Estimates, from a fitted model

Table. ML-estimated energy gap [electron volts].
BaIn1.98O4Sc0.02 | 2.99
Ge0.9P2Sn0.1Zn | 1.95
Sr4In6O13 | 3.35
RbSbTe3O8 | 3.71
Hg2GdInTe5 | 0.93
SrC0.97Li0.03O3 | 6.52
InLa0.05Cr0.95O3 | 2.57
KNdGe0.95Sn0.05S4 | 3.09
NaSr4B3O9 | 5.55
KBiSeS | 1.12
In0.31P0.5Ga0.69As0.5 | 1.69
NaTbHgSe3 | 2.19
P21/m KSrGa0.06As0.94Se4 | 1.91
Y2NiKO6 | 1.47
Al0.89B1.8P0.2 | 1.77
Ba5Bi3Se2Cl3O12 | 3.52